Calculated results with some random noise added

approximate HSE06 predicts that titanium on the hafnium site next to a vacancy on the oxygen site in polar orthorhombic HfO2 has a binding energy in the neutral charge state of 0.79 eV.
approximate r2SCAN predicts that platinum migration by the vacancy mechanism in TaN (P-6m2) (WC-type, on Ta's site, paired with a vacancy of Ta) has a long-range migration barrier (within the (0 0 1) plane) of 3.56 eV.
approximate HSE06 predicts that substitutional Hf on the Al site adjacent to a single C atom replacing O in α-Al2O3 (remark: C_O–Hf_Al(+5) may not be converged; the host may rearrange around C_O–Hf_Al(+5); C_O(+4) may not be converged) has a binding energy for C_O(+4) + Hf_Al(+1) → C_O–Hf_Al(+5) of -1.47 eV.
approximate r2SCAN predicts that diffusing Mo interstitials in the 0 charge state in AlAs (F-43m) (zinc-blende) (remark: At the highest saddle the closed shell isn't the lowest electronic state; If the spin changes on the way, to 4 unpaired electrons, the barrier in r2SCAN could be as low as 2.25 eV; If the spin changes on the way, to 4 unpaired electrons, the barrier in HSE06 could be as low as 2.22 eV; If the spin changes on the way, to 2 unpaired electrons, the barrier in r2SCAN in the smaller cell could be as low as 2.72 eV) has a long-range migration barrier (in all three dimensions) of 2.94 eV.
approximate HSE06 predicts that an empty La lattice site and H at an interstitial site on neighbouring sites in rhombohedral LaAlO3 (remark: the host may rearrange around v_La–H_i(+2); a lower state of v_La–H_i(+2) may be missing) has a complex binding energy for total charge +2 of 1.56 eV.
approximate HSE06 gives a nearest-neighbor pair of a missing Y atom and Ca replacing an Y atom in bixbyite Y2O3 a binding energy of the pair in charge state -3 of 0.19 eV.
approximate HSE06 gives the 1NN complex of O on the N sublattice with an extra H atom between lattice sites in wurtzite GaN (P63mc) a binding energy (positive if they attract) (between neutral defects) of 1.03 eV.
approximate HSE06 predicts that F on S's site next to Nb on Mo's site in bulk 2H-MoS2 has a charge-neutral pair binding energy of 1.54 eV.
approximate HSE06 predicts that the first-neighbour pair formed by H at an interstitial site and Si at a site normally held by Hf in hafnon, HfSiO4 has a fixed-charge binding energy for Si_Hf(0) + H_i(-1) → Si_Hf–H_i(-1) of 2.37 eV.
approximate r2SCAN predicts that the interstitial Ca atom with charge +2 in TiO2 (anatase) has a long-range migration barrier (in all three dimensions) of 0.77 eV.
approximate HSE06 predicts that the La_Zr-Sc_Hf pair in Hf0.5Zr0.5O2 in hafnia's polar orthorhombic form, with Hf and Zr in alternate (001) planes has a binding energy (Fermi level at the conduction band's bottom) of -0.2 eV.
approximate HSE06 gives interstitial H next to interstitial H in tetragonal SrTiO3 (I4/mcm) (remark: sensitive to the host's soft mode; the perfect host can distort, which the reference lacks) a neutral complex dissociation energy of 0.24 eV.
approximate HSE06 gives substitutional As on the C site adjacent to the C vacancy in cubic diamond (C) a binding energy (positive if they attract) (Fermi level at mid-gap) of 8.46 eV.
approximate HSE06 gives substitutional O on the C site adjacent to interstitial F in 4H-SiC (P63mc) (remark: at or just beyond a band edge in HSE06) a location of ε(0/-1) above the valence band edge of 3.26 eV.
approximate r2SCAN predicts that As_N with a neighbouring V_N in ZrN (rock-salt) has an energy barrier for diffusion (excluding formation) (in all three dimensions) of 4.06 eV.
approximate HSE06 gives the B_Si-Ni_i pair in silicon a location of ε(0/-1) above the valence band edge of 0.92 eV.